## BaLaAgSe2S in Cmcm, no. 63
ML-r2SCAN+rVV10 results
electron effective mass m_e* along the c direction: 1.15 m_e

## RbSb(SO4)2 in R32, no. 155
ML-r²SCAN results
electron effective mass m_e* along the c direction: 6.7 m_e

## FrK2F3 in Immm
ML-r²SCAN results
electron effective mass m_e* along the c direction: 0.48 m_e

## Zn7In2As2Se7 in F222
ML-r2SCAN+rVV10 results
electron effective mass m_e* along the c direction: 0.110 m_e

## Hf3Zr9Al3InN20 in P2_1/m, no. 11
ML-r²SCAN results
electron effective mass m_e* along the c direction: 1.13 m_e

## ordered W0.75Mo0.25Se2 in P-6m2, no. 187
ML-r2SCAN+rVV10 results
electron effective mass m_e* along the c direction: 1.07 m_e

## Ba2SrCaF8 in I4/mmm
ML-r²SCAN results
electron effective mass m_e* along the c direction: 0.62 m_e

## Ca2MnHfO6 in P21/c
ML-r2SCAN+U results
electron effective mass m_e* along the c direction: 1.06 m_e

## Be2SnSiP4 in Pmn21
ML-r2SCAN+rVV10 results
electron effective mass m_e* along the c direction: 0.51 m_e

## NaAgSiF6 in P2_12_12_1, no. 19
ML-r²SCAN results
electron effective mass m_e* along the c direction: 0.66 m_e

## SrAgBiS3 in P2_1/m, no. 11
ML-r2SCAN+rVV10 results
electron effective mass m_e* along the c direction: 1.41 m_e

## Sc3IrO6 in R-3, no. 148
ML-r²SCAN results
electron effective mass m_e* along the c direction: 4.0 m_e